Estimates for ideal, clean interfaces

| compound | theory | remark | result |
|---|---|---|---|
| Fm-3m Pd(110) on top of P-42_1c Pd4Se(110) | ML-estimated r²SCAN+rVV10 | - | work of interfacial separation 3.69 J m-2 |
| P-43m Cu3VSe4(100) on top of Fm-3m NaH(100) | ML-estimated r²SCAN+rVV10 | - | work of interfacial separation 0.81 J m-2 |
| Ag(111) deposited on monoclinic tungsten trioxide-type WO3(010) | ML-estimated r²SCAN+rVV10 | this method failed a lab check: a work of adhesion's change between two substrates | work of separation (WoS) 0.61 J m-2 |
| P4_2/mnm Ti2N(110) on top of Im-3m Ta(110) | ML-estimated r²SCAN+rVV10 | - | work of interfacial separation 3.95 J m-2 |
| P4/nmm ZrS(001) on top of P6_3/mmc Cd(0001) | ML-estimated r²SCAN+rVV10 | - | work of interfacial separation 0.59 J m-2 |
| P4/mbm Nb3Si2(110) on top of Fd-3m PrPt2(111) | ML-estimated r²SCAN+rVV10 | - | work of interfacial separation 3.77 J m-2 |
| CuAu(101) deposited on rock salt-type ZrN(110) | ML-estimated r²SCAN+rVV10 | this method has passed no lab check, and failed one on pairs that react | work of separation (WoS) 2.82 J m-2 |
| P4/nmm Ta2Se(001) on top of Fm-3m LuS(100) | ML-estimated r²SCAN+rVV10 | - | work of interfacial separation 0.8 J m-2 |
| P4_2/mnm V8N(110) on top of P6_3/mmc Hf3Al3C5(0001) | ML-estimated r²SCAN+rVV10 | - | work of interfacial separation 3.45 J m-2 |
| Fm-3m Mg2Ge(110) on top of Fm-3m BaF2(110) | ML-estimated r²SCAN+rVV10 | - | work of interfacial separation 1.07 J m-2 |
| P4/mmm PdHg(101) on top of Cmcm Ta3N5(001) | ML-estimated r²SCAN+rVV10 | this method failed a lab check: work of separation | work of interfacial separation 1.26 J m-2 |
| Fm-3m LaS(100) on top of Fm-3m CoO(100) | ML-estimated r²SCAN+rVV10 | this method failed a lab check: work of separation | work of interfacial separation 0.93 J m-2 |
| P63/mmc NbSe2(0001) on C2/m MgV2O6(001) | ML-estimated r²SCAN+rVV10 | this method failed a lab check: work of separation | work of interfacial separation 0.28 J m-2 |
| Fd-3m YRh2(100) on I-42d MgSiAs2(101) | ML-estimated r²SCAN+rVV10 | this method failed a lab check: work of separation | work of interfacial separation 2.39 J m-2 |
| P2_13 CoSi(111) on top of R-3m Ba3Nb2O8(0001) | ML-estimated r²SCAN+rVV10 | this method failed a lab check: work of separation | work of interfacial separation 0.9 J m-2 |
| P4/mmm BaNb4O6(001) on top of P6_3mc CdSe(10-10) | ML-estimated r²SCAN+rVV10 | this method failed a lab check: work of separation | work of interfacial separation 0.68 J m-2 |